Estimates for ideal, clean interfaces

compound  theory  remark  work of separation [J m-2]
film of Co₂AlSi₂(0001) (P3̄m1) on Na₂Te(111) (Fm3̄m)  ML-predicted r2SCAN+rVV10  this method failed a lab check: work of separation  0.49
film of LaSF(001) (P4/nmm) on FeP₂(101) (Pnnm)  ML-predicted r2SCAN+rVV10  -  1.15
Cmcm SrSn(001) on Im-3m Na(110)  ML-predicted r2SCAN+rVV10  -  0.72
film of IrO₂(100) (P4₂/mnm) on ThSe(100) (Fm3̄m)  ML-predicted r2SCAN+rVV10  -  4.45
film of LaCuO₃(011̄2) (R3̄c) on Co₂FeAl(110) (Fm3̄m)  ML-predicted r2SCAN+rVV10  -  4.51
film of Ta₂Ni(110) (I4/mcm) on FeP₂(010) (Pnnm)  ML-predicted r2SCAN+rVV10  this method failed a lab check: work of separation  4.53
film of Hf₂N₂S(0001) (P3̄m1) on Ca₃BN₃(110) (P4/mmm)  ML-predicted r2SCAN+rVV10  -  1.47
film of TaSb₂(201̄) (C2/m) on Ba₃SiO₅(001) (I4/mcm)  ML-predicted r2SCAN+rVV10  this method failed a lab check: work of separation  0.85
film of ScAs(100) (Fm3̄m) on CuAl(001) (C2/m)  ML-predicted r2SCAN+rVV10  -  1.74
film of Co₂Si(101) (Pnma) on Ac₂O₃(0001) (P3̄m1)  ML-predicted r2SCAN+rVV10  this method failed a lab check: work of separation  1.74
film of Fe(110) (Im3̄m) on KO(111) (Cmce)  ML-predicted r2SCAN+rVV10  this method failed a lab check: work of separation  0.52
Fm-3m GeTe(100) on Fm-3m SrO(100)  ML-predicted r2SCAN+rVV10  -  0.46
film of Ir₃Si₄(100) (Pnma) on PdCoO₂(011̄5) (R3̄m)  ML-predicted r2SCAN+rVV10  -  3.97
Sr(001)/Zr-terminated CaZrO₃(010)  ML-predicted r2SCAN+rVV10  this method failed a lab check: a work of adhesion's change between two substrates  1.23
film of ThGe(100) (Fm3̄m) on Ta₃Al₂C(100) (P4₁32)  ML-predicted r2SCAN+rVV10  -  2.97
V(110) on Ti-ended Ti5Si3(10−11) (Mn5Si3 structure)  ML-predicted r2SCAN+rVV10  this method has passed no lab check, and failed one on pairs that react  4.17
film of ScPd₃(100) (Pm3̄m) on BaTiO₃(112̄0) (R3m)  ML-predicted r2SCAN+rVV10  this method failed a lab check: work of separation  1.56
film of PtIn₂(111) (Fm3̄m) on LiBr(100) (Fm3̄m)  ML-predicted r2SCAN+rVV10  this method failed a lab check: work of separation  0.34
Cu₃Au(111)/graphite-type C(0001)  ML-predicted r2SCAN+rVV10  this method failed its lab check  0.41
film of ZnS(0001)A (P6₃mc) [4H polytype] on La₃TaO₇(110) (Cmcm)  ML-predicted r2SCAN+rVV10  -  1.48
film of Pa(110) (I4/mmm) on ZnTe(111)B (F4̄3m)  ML-predicted r2SCAN+rVV10  this method failed a lab check: work of separation  1.92
film of TiO(201̄) (C2/m) on CrN(100) (Fm3̄m)  ML-predicted r2SCAN+rVV10  this method failed a lab check: work of separation  3.65
film of Fe(111) (Im3̄m) on KHoS₂(0001) (R3̄m)  ML-predicted r2SCAN+rVV10  this method failed a lab check: work of separation  0.47
Pm-3m ZrIr3(111) on Fd-3m SrPd2(111)  ML-predicted r2SCAN+rVV10  -  3.14